Estimates for ideal, clean interfaces

We ran ML-r2SCAN+rVV10 on CoGa₃(001) grown on Ti₂C(100) and found that its separation work is 3.15 J m⁻².
When P-4m2 InGaAs2(100) [zincblende (110)] on F-43m CuI(110) is calculated with ML-r2SCAN+rVV10, the separation work is 0.9 J m⁻².